{"formula": "ZnGe3C2N2", "sg": "No. 115", "xc": "ML-r²SCAN", "E_f [eV atom⁻¹]": -0.02}
{"formula": "Cs4HgCdTe2", "sg": "No. 166", "xc": "ML-r2SCAN+rVV10", "E_f [eV atom⁻¹]": -0.85}
{"formula": "YCdC2IO10", "sg": "No. 11", "xc": "ML-r²SCAN", "E_f [eV atom⁻¹]": -1.56}
{"formula": "Yb8Cd", "sg": "No. 139", "xc": "ML-r2SCAN+rVV10", "E_f [eV atom⁻¹]": -0.09}
{"formula": "HfTiC", "sg": "No. 194", "xc": "ML-PBEsol", "E_f [eV atom⁻¹]": -0.64}
{"formula": "CdZn4Al10O20", "sg": "No. 160", "xc": "ML-r²SCAN", "E_f [eV atom⁻¹]": -2.80}
{"formula": "RuSc6Ga6", "sg": "No. 6", "xc": "ML-r²SCAN", "E_f [eV atom⁻¹]": -0.67}
{"formula": "TaAu3", "sg": "No. 139", "xc": "ML-r2SCAN+rVV10", "E_f [eV atom⁻¹]": 0.00}
{"formula": "Al2In4Co5Cu5", "sg": "Imm2", "xc": "ML-r²SCAN", "E_f [eV atom⁻¹]": -0.02}
{"formula": "Si2Cd", "sg": "R3m", "xc": "ML-vdW-DF-cx", "E_f [eV atom⁻¹]": 0.17}
{"formula": "MgRu2S4", "sg": "Imma", "xc": "ML-r²SCAN", "E_f [eV atom⁻¹]": -0.73}
{"formula": "MgSc5FeSn4Rh6", "sg": "No. 123", "xc": "ML-r²SCAN", "E_f [eV atom⁻¹]": -0.81}
{"formula": "Sc2HfIrOs4", "sg": "No. 123", "xc": "ML-r²SCAN", "E_f [eV atom⁻¹]": -0.47}
{"formula": "TlLaW2O8", "sg": "No. 82", "xc": "ML-r²SCAN", "E_f [eV atom⁻¹]": -2.55}
{"formula": "Ta5SeS", "sg": "I4mm", "xc": "ML-r²SCAN", "E_f [eV atom⁻¹]": -0.52}
{"formula": "RuPt4", "sg": "No. 166", "xc": "ML-vdW-DF3-opt2", "E_f [eV atom⁻¹]": 0.01}